A fitted model's guesses for known or invented materials (not first-principles results).

| crystal | functional | remark | static relative permittivity εr |
|---|---|---|---|
| a-In14.2Sn12.7Ga10.5O62.5 | ML-r²SCAN | a learned potential made the glass | 14.6 |